Values estimated by a neural network for possibly hypothetical materials (not calculations):

crystal; symmetry; case; method; monoisotopic lattice thermal conductivity [W m-1 K-1]
Ga3Fe3O8; #14; at 300 K; ML-r²SCAN; 8.8